Estimates for ideal, clean interfaces

hexagonal Mg (101̄1) grown on cubic NdSe (100) | ML-r2SCAN+rVV10 | work of separation 0.93 J/m²
I41md NbP(001) on Im-3m Cr(110) | ML-r2SCAN+rVV10 | work of separation 3.82 J/m²